Learned estimates of DFT results.

ML-r2SCAN meta-GGA run on Ni3RhGe4 [Pm] finished: K_0 = 156 GPa
ML-r2SCAN+U run on CoTi₃(PO₄)₆ [R3] finished: K_0 = 54 GPa
ML-r2SCAN+U+rVV10 run on Sr2NpO4 [P-1] finished: K_0 = 102 GPa
ML-DFT (PBEsol) run on manganese nitride Mn₃N [Fmmm] finished: K_0 = 231 GPa